Approximate values from a learned model for materials that may not exist (not simulated directly).

We ran ML-r²SCAN on amorphous 71GeO$_{2}$-29In$_{2}$O$_{3}$ (mol%) (remark: a learned potential made the glass) and found that its static k value is 11.
When amorphous 65.9SiO$_{2}$-25.9MgO-8.1P$_{2}$O$_{5}$ (mol%) is calculated with ML-r²SCAN (remark: a learned potential made the glass), the static k value is 5.0.